ML-r²SCAN predicts that glassy As₇Sb₂₈Te₁₅S₅₀ (remark: a learned potential made the glass) has a total dielectric constant (electronic + ionic) of 23.0.

ML-r²SCAN gives Mg₄TiNb₃N₈ (R3̄m) a plasma frequency of 4.42 eV.

ML-HSE predicts that Ca₂OsClO₆ (C2/m) has a predicted VBM–CBM gap of 1.29 eV.

ML-r²SCAN predicts that LuPt₄B₄ (P4₂/n) has a formation energy per atom of -0.54 eV per atom.